# Machine-learning estimates for possibly hypothetical materials

| Formula | Space group | Case | Functional | Remark | Result |
|---|---|---|---|---|---|
| Rh4CuPdMg2 | Amm2, no. 38 | - | ML-r2SCAN meta-GGA | - | permittivity at 633 nm (ε1) -12 |
| SnCsSe3 | P-1, no. 2 | substitutional bromine impurity at the selenium site, in the growth environment that most promotes this defect | ML-r²SCAN+rVV10 with HSE06 band edges | further charges may be stable | formation energy with Fermi level at valence band top (charge -1) 2.6 eV |
| BaMo2O16Cl4 | P21/c, no. 14 | - | ML-r²SCAN+U | - | estimated gap slope with log volume 0.5 eV |
| magnesium metaphosphate (MgP2O6) | P-6m2, no. 187 | T = 300 K | ML-r²SCAN+U | - | isochoric heat capacity 2.1 MJ/(m³ K) |
| La3AsSe6 | F222, no. 22 | - | ML-r²SCAN+rVV10 | - | estimated least direct gap 1.7 eV |
| K2BaTeS | I4cm, no. 108 | - | ML-r²SCAN+rVV10 shifted to the HSE06 gap | - | onset of direct absorption at 1 per μm 3.1 eV |
| TaLu3O7 | P-1, no. 2 | - | ML-r2SCAN meta-GGA | - | hole Frohlich coupling 5 |
| MgNi4O5 | Immm | at 300 K | ML-r²SCAN+U | - | tunnelling percent of conductivity 2 |
| SbTeO3Cl | P21/c, no. 14 | - | ML-r²SCAN+rVV10 | - | hole mass (along c) 2.4 m_e |
| amorphous Ta2O5–Nb2O5–SiO2 (38.8 mol% Ta2O5, 26.4 mol% Nb2O5, 34.7 mol% SiO2) | - | - | ML-r²SCAN+rVV10 | a learned potential made the glass | mean bond length 1.89 Å |
| Al2Zn2Ga4NiGe6O24 | P-1 | - | ML-HSE06 hybrid DFT | - | estimated least direct gap with spin-orbit coupling 4.0 eV |
| TiHf2InN5 | Cmcm, no. 63 | - | ML-r2SCAN meta-GGA | - | volume 12 Å³ per atom |